Fm-3m Al(100) on Pmn21 AgPd2PS4(110), fit 3 by ML-r2SCAN+rVV10 with HSE06 band edges (remark: this method failed a lab check) => φ_Bn 0.64 eV